Machine-learning estimates, not calculations

hexagonal Nb$_{4}$AlC$_{3}$(0001) on top of cubic ZrN(100) / ML-r²SCAN+rVV10 / work of separation: 2.43 J/m²
Pnma SrSnO3(001) on P4/nmm LaCuOSe(102) / ML-r²SCAN+rVV10 / work of separation: 1.21 J/m²
rhombohedral Pt$_{2}$Te$_{3}$(0001) on top of tetragonal TiGa$_{3}$(112) / ML-r²SCAN+rVV10 / work of separation: 0.9 J/m²
hexagonal SrPd$_{5}$(10$\bar{1}$0) on top of tetragonal TaMoN(001) / ML-r²SCAN+rVV10 / work of separation: 2.41 J/m²
Pm-3m TmMg(110) on Pnma Co2Si(100) / ML-r²SCAN+rVV10 / work of separation: 4.12 J/m²
hexagonal Nb$_{3}$Te$_{4}$(10$\bar{1}$0) on top of cubic PbF$_{2}$(111) / ML-r²SCAN+rVV10 (remark: this method failed a lab check: work of separation) / work of separation: 0.84 J/m²
Pnma PdGe(101) on Pm-3m CsBr(110) / ML-r²SCAN+rVV10 (remark: this method failed a lab check: work of separation) / work of separation: 0.52 J/m²
La(001) on LiGaO2(100) (β-NaFeO2 structure) / ML-r²SCAN+rVV10 (remark: this method failed a lab check: a work of adhesion's change between two substrates) / work of separation: 2.48 J/m²
I4/mmm In(101) on P4132 Ta3Al2C(100) / ML-r²SCAN+rVV10 / work of separation: 2.52 J/m²
cubic MgPd(100) on top of hexagonal Ru(0001) / ML-r²SCAN+rVV10 / work of separation: 3.45 J/m²
C11b TaNi$_{2}$(001) on top of cubic VN(100) / ML-r²SCAN+rVV10 / work of separation: 3.09 J/m²
hexagonal SrPd$_{5}$(0001) on top of body-centered cubic W(100) / ML-r²SCAN+rVV10 / work of separation: 4.99 J/m²